compound & symmetry & theory & remark & highest optical phonon frequency at Γ [cm-1] \\
\hline
Ag(BSr4)2 & C2/m & ML-r2SCAN+rVV10 & without LO-TO splitting & 421 \\
C$_6$H$_{10}$N$_2$S$_2$ & C2/c & ML-r2SCAN meta-GGA & without LO-TO splitting & 3260 \\